Estimates, from a fitted model

For each compound: ML-estimated Debye temperature Θ_D [K]; ML-estimated enthalpy of formation ΔH_f [eV/atom]; ML-estimated average volume per atom [Å³]; ML-estimated thermal conductivity κ [W/(cm K)]
Fe1.29Cr0.71As | 349 -0.22 12.93 0.0293
Ni2Sr (Fd-3m) | 252 -0.09 16.92 0.199
Fe0.45Co0.6Te | 203 -0.19 20.2 0.054
Ba0.92Ni4Si10.89As1.11 | 491 -0.34 15.50 0.153
CdIrSi | 279 -0.40 16.43 0.173
HfTaVMoSe | 303 -0.56 17.12 0.068
Zr2LiO4 | 509 -3.37 11.77 0.053
Ba0.425Sc0.425Ir4As12 | 308 -0.51 18.84 0.0416
CeZn0.9In3.1Pt | 220 -0.62 22.2 0.215
SrCu2As1.85Sb0.15 (I4/mmm) | 244 -0.58 19.21 0.131
IrNbTe5 | 182 -0.40 26.4 0.128
Ba0.27Sr0.73Pb3 | 132 -0.43 31.7 0.139
AgCl0.99I0.01 | 158 -0.65 21.5 0.0081
DyW2Ga4 | 337 -0.31 16.96 0.165
Y2Ge (Fddd) | 307 -0.83 25.6 0.0300
Li3Mn2IrO6 | 438 -1.90 9.31 0.0342
Ca2Mn3As2O2 (I4/mmm) | 297 -1.62 16.37 0.0294
IrS0.05Te1.95 | 222 -0.32 23.3 0.077
Sr4La2Ce2S2O15 | 378 -3.18 15.23 0.0178
Sn0.57In0.43Te | 179 -0.34 31.3 0.0066
BaV2(PS5)2 | 244 -0.88 23.0 0.0098
AlTe | 199 -0.52 29.4 0.079
LuCu4Rh | 299 -0.31 14.24 0.395
Sn4Rh (I4_1/acd) | 248 -0.31 22.7 0.177